# Neural-network predictions for materials that may not exist

At the ML-r²SCAN level, AuPd4Zr in F-43m shows a bulk modulus of 184 GPa.